Estimates for ideal, clean interfaces

According to ML-r²SCAN+rVV10, a hexagonal ZrB2(11-20)/rhombohedral NaTmS2(10-14) junction (remark: this method failed a lab check: work of separation) has a work of separation of 1.5 J/m².
At the ML-r²SCAN+rVV10 level, a C40 NbGe2(10-10)/cubic HfRu(100) junction shows a work of separation of 4.1 J/m².
At the ML-r²SCAN+rVV10 level, a rhombohedral LaAlO3(10-14)/cubic ScNiSb(110) junction shows a work of separation of 1.2 J/m².
At the ML-r²SCAN+rVV10 level, a fcc Cu(100)/rock-salt SrPo(100) junction (remark: this method failed a lab check: work of separation) shows a work of separation of 1.1 J/m².
At the ML-r²SCAN+rVV10 level, Fd-3m NdPt2(111) on Fm-3m CdF2(110) (remark: this method failed a lab check: work of separation) shows a work of separation of 2.7 J/m².
At the ML-r²SCAN+rVV10 level, a tetragonal ZrSiSe(001)/cubic Mo3Si(100) junction shows a work of separation of 1.7 J/m².
At the ML-r²SCAN+rVV10 level, a cubic BeSe(100)/layered antiperovskite Na4OI2(001) junction shows a work of separation of 0.3 J/m².
According to ML-r²SCAN+rVV10, a monoclinic Ni3Sn4(100)/bcc Mo(100) junction has a work of separation of 4.3 J/m².